Approximate values from a learned model for real and hypothetical materials (not simulated directly).

Compound	Symmetry	Case	Method	Work function Φ [eV]
Ga2Au2Si	P6_3/mmc, #194	(10-11) slab	ML-r²SCAN	4.5
LaAu2In	Fm-3m	(211) surface	ML-r²SCAN	3.4
Ta2C	P-3m1	(0001) surface	ML-r2SCAN+rVV10	5.0
Pd5TiMg4	Cmmm, #65	(170) slab	ML-r²SCAN	4.1
Pt2IrNi	Cmmm, #65	(111) slab	ML-r²SCAN	5.3
Mg6Ca3Si5	P4mm, #99	(102) slab	ML-r²SCAN	3.5
Ba4O3Cl	Cmmm	(201) surface	ML-r²SCAN	2.3
SnZrMg2	Fm-3m, #225	(100) slab	ML-r²SCAN	3.6